These calculated values have been blurred a little, so none is exact.

For a system consisting of Be incorporated on Ga or In sites at the In0.25Ga0.75N/GaN(0001) heterojunction interface (2.85×10¹⁴ per cm²), the approximate DFT-HSE06 partitioning energy (bulk In0.25Ga0.75N minus bulk GaN) is -0.2 eV.
Density functional theory with approximate DFT-HSE06 puts the partition energy ΔE_part (in Ge relative to in Si) for In in place of Ge or Si at the interface of Ge on Si(001) (1.69×10¹⁴ per cm²) at -0.6 eV.
What does approximate DFT-HSE06 give for the partition energy in Si0.5Ge0.5 relative to Si of the Si0.5Ge0.5/Si(111) heterojunction with C on an interfacial Ge or Si site (1.95×10¹⁴ per cm²) (remark: the alloy is an ordered stand-in)? 0.05 eV.
In the approximate DFT-HSE06 description of Tl in place of Ge or Si at the interface of Ge on Si(110) (1.59×10¹⁴ per cm²), the partition energy ΔE_part (in Ge relative to in Si) is about -0.28 eV.
The table lists the approximate DFT-HSE06 partition energy ΔE_part (in Ge relative to in Si) for boron substituted for germanium or silicon at the interface of Ge grown on Si(110) (1.59×10¹⁴ per cm²) as about -0.52 eV.
The table lists the approximate DFT-HSE06 partitioning energy (bulk In0.25Ga0.75N minus bulk GaN) for Sc incorporated on Ga or In sites at the In0.25Ga0.75N/GaN(0001) heterojunction interface (2.85×10¹⁴ per cm²) (remark: a nearly equal site gives another shift) as about 0.0 eV.
The approximate DFT-r2SCAN prediction for the partitioning energy (bulk Al0.25Ga0.75N minus bulk GaN) of Zn in place of Al or Ga at the interface of Al0.25Ga0.75N on GaN(0001) (2.85×10¹⁴ per cm²) is about 0.06 eV.
Using approximate DFT-HSE06, we find that the partitioning energy (bulk Al0.25Ga0.75As minus bulk GaAs) for Be incorporated on Al or Ga sites at the Al0.25Ga0.75As/GaAs(001) heterojunction interface (1.56×10¹⁴ per cm²) is 0.12 eV.
Result for substitutional S on the N site at the AlN/GaN(0001) interface (2.85×10¹⁴ per cm²), approximate DFT-r2SCAN level, partitioning energy (bulk AlN minus bulk GaN): about 0.7 eV.
Approximate DFT-HSE06 partitioning energy (bulk Al0.25Ga0.75As minus bulk GaAs) for an interstitial fluorine atom at the interface of Al0.25Ga0.75As grown on (001)-oriented GaAs (1.56×10¹⁴ per cm²): about -0.59 eV.
For Mg incorporated on Al or Ga sites at the Al0.5Ga0.5As/GaAs(001) heterojunction interface (1.56×10¹⁴ per cm²), we find the approximate DFT-r2SCAN partitioning energy (bulk Al0.5Ga0.5As minus bulk GaAs) to be 0.12 eV.
The approximate DFT-r2SCAN number for the energy to move the impurity from the Si0.75Ge0.25 interior to the silicon interior of the Si/Si0.75Ge0.25(001) heterostructure with Sb replacing an interfacial Ge or Si atom (1.66×10¹⁴ per cm²) (remark: the alloy is an ordered stand-in) is about 0.03 eV.
